orthorhombic Fr₉Na₃H₂₄Rh₄ (C222₁, No. 20) / ML-r2SCAN+rVV10 and r2SCAN / h⁺ polaron eff. mass: 18 m₀
orthorhombic Ta₂LaNaO₇ (Pmna, No. 53) / ML-r2SCAN meta-GGA / vibrational free energy F_vib at T = 1000 K: -248 meV/atom
orthorhombic BiNpNa₂O₇ (Ama2, No. 40) / ML-r2SCAN shifted to the HSE06 gap / RI at 589 nm: 2.2
monoclinic Fe₃Tl₃Sc₉Sb₄ (Cm, No. 8) / ML-r2SCAN meta-GGA / lowest plasmon frequency: 14 eV
rhombohedral K₃CO₃F (R3̄c, No. 167) / ML-r2SCAN meta-GGA / first-order pressure coefficient of the electronic gap: 154 meV/GPa
tetragonal Pt₂Ga₂Ca₂As₃ (I4̄m2, No. 119) / ML-r2SCAN meta-GGA (remark: probably metallic, and in good metals electrons carry most of the heat) / minimum phonon thermal conductivity: 0.57 W/(m·K)
ZnRb2CuF6 (P21/c) / ML-r2SCAN shifted to the HSE06 gap / absorption coefficient at 589 nm from direct transitions: 0 per μm
trigonal Si₂AsPCl₂ (P3, No. 143) / ML-r2SCAN meta-GGA / Young's modulus: 20 GPa